Neural-network predictions for possibly hypothetical materials (not simulated directly)

We ran ML-r2SCAN+rVV10 with HSE06 band edges on a Fe(100) contact to 1L-SnO (remark: this method failed a lab check) and found that its electron barrier is 1.8 eV. When a neutral S vacancy in H4SrGe2S2 (P-3m1) (S-rich) is calculated with ML-DFT (r2SCAN), the formation energy is 2.7 eV. When glassy Mo0.64Mn0.2B0.16 is calculated with ML-DFT (r2SCAN) (remark: a learned potential made the glass), the density is 8.8 g/cm³. When tetragonal TiAl3(001) on hexagonal PtSn(10-10) is calculated with ML-r2SCAN+rVV10 (remark: this method failed a lab check), the work of separation is 2.5 J/m². We ran ML-r2SCAN+rVV10 with HSE06 band edges on the antifluorite Na2Te(110)/cubic InP(111)B heterojunction and found that its valence offset (film less substrate) is -0.6 eV. We ran ML-HSE06 with spin–orbit coupling on the GaSb–InGaP (In content 93.75%) heterointerface (substrate: GaSb(001)) (remark: this method failed a lab check) and found that its hole barrier from the first layer into the second is 0.8 eV. When Ho2Mn2O7 (Fd-3m) is calculated with ML-r2SCAN+rVV10, the hole mass is 1.9 m_e. We ran ML-DFT (r2SCAN) on Sr8Au2Mg3 (Cmmm) and found that its formation energy is -0.2 eV/atom. We ran ML-DFT (r2SCAN) on YPdPt2Ni2 (P-3m1) and found that its formation energy is -0.6 eV/atom. When GeTaO4 (Pmmn) is calculated with ML-DFT (r2SCAN), the mean lattice thermal conductivity with one isotope of each element at 300 K by the Boltzmann equation in r2SCAN is 7 W/(m K). We ran ML-hybrid DFT (HSE06) on Ta5Se8 (P-1) and found that its estimated band gap is 0.0 eV. We ran ML-DFT (r2SCAN) on BaGa on amorphous Al2O3 (remark: a learned potential made the glass; this method failed a lab check) and found that its effective work function is 3.2 eV. We ran ML-r2SCAN+rVV10 on Bi0.54Si0.36Sc0.1O1.68 glass (remark: a learned potential made the glass) and found that its density is 6.3 g/cm³. When GaAs(110) covered by VNi2 is calculated with ML-r2SCAN with HSE06 band edges (remark: this method failed a lab check), the electron barrier is 0.5 eV. When GaAu2N3 (Cmc21) is calculated with ML-DD-r2SCANH with spin-orbit coupling, the estimated band gap is 1.3 eV. We ran ML-r2SCAN+rVV10 on CsNaBa2Ru6As6 (P4mm) and found that its estimated band gap is 0.0 eV. When the (12-34) surface of LiTa3N4 (P-3m1) is calculated with ML-DFT (r2SCAN), the work function is 3.7 eV. We ran ML-r2SCAN+rVV10 on Se0.7Sn0.21As0.09 glass (remark: a learned potential made the glass) and found that its density is 4.7 g/cm³. We ran ML-r2SCAN+U on NaCuNb2O6 (Cmmm) and found that its formation energy is -2.5 eV/atom. When a P-site vacancy (V_P) in Zn2GeSiP4 (I-4) is calculated with ML-hybrid DFT (HSE06) (remark: further charges may be stable), the transition level above valence band (0/-1) is 1.2 eV. When Ta0.56Ti0.26Hf0.18O2.28 glass is calculated with ML-r2SCAN with HSE06's shift (remark: a learned potential made the glass; this method failed a lab check), the estimated Tauc gap is 4.4 eV. When CaCrC (P4/nmm) is calculated with ML-DFT (r2SCAN), the formation energy is -0.1 eV/atom. When the β-(In0.125Ga0.875)2O3–β-Al1.25In0.5Ga0.25O3 heterointerface (substrate: β-AlIn0.5Ga0.5O3(010)) is calculated with an ML model of a dielectric-dependent hybrid with spin–orbit coupling (remark: this method failed a lab check), the electron barrier from the first layer into the second is 0.6 eV. We ran ML-DFT (r2SCAN) on a dilute Ir solute in Al (Fm-3m) and found that its heat of solution from its element is -2.2 eV. We ran ML-HSE06 with spin–orbit coupling on the GaP–AlAsP (P content 6.25%) heterointerface (substrate: Zn0.25Cd0.75Se(001)) (remark: this method failed a lab check) and found that its electron barrier from the first layer into the second is 0.3 eV. When SrFe2RuO7 (P6_3/m) is calculated with ML-hybrid DFT (HSE06), the electronic permittivity is 6.7. We ran ML-DFT (r2SCAN) on TbSmMo4O15 (C2/c) and found that its electronic permittivity is 3.8. When a film of Bi(0001) on polar orthorhombic hafnia-structured ZrO2(100) is calculated with ML-r2SCAN+rVV10 (remark: this method failed a lab check), the work of separation is 0.4 J/m². When the cubic Ir(111)/hexagonal AlN(11-20) interface is calculated with ML-r2SCAN+rVV10 with HSE06 band edges (remark: this method failed a lab check), the electron barrier is 3.2 eV. When tetragonal MnF2(100) on cubic TiW(100) [bcc (100)] is calculated with ML-r2SCAN+rVV10 (remark: this method failed a lab check), the work of separation is 2.0 J/m². When Ga4FeCo4Ni7C2 (P-4m2) is calculated with ML-r2SCAN, quasi-harmonic to first order, the mean linear thermal expansion at 300 K by r2SCAN is 11 10⁻⁶/K. We ran ML-DFT (r2SCAN) on ZnS(110) covered by Nb4N5 and found that its interface energy is 1.5 J/m².